Estimates, from a fitted model

For each compound: ML-estimated bulk modulus K [GPa]; ML-estimated elastic modulus E [gigapascals]; ML-estimated highest Γ-point phonon frequency [cm-1]; ML-estimated thermal conductivity k [W/(m K)]; ML-estimated Knoop hardness [GPa]
SrH0.75I0.25F, 48.7 66 910 1.8 2.08
TbBrO4, 66 75 800 1.8 3.12
ScFe2CuPSe7, 44.2 53 420 1.5 2.56
CrCO4, 54 98 1600 6.3 7.1
Na2SrS2O12H8, 34.9 37.8 2800 1.0 1.26
SiCuTiO5 (P21/c), 121 161 1100 3.4 8.1
YbB2Rh2, 189 166 710 14 9.2
V0.15Ti0.85O2, 197 230 840 3.5 8.5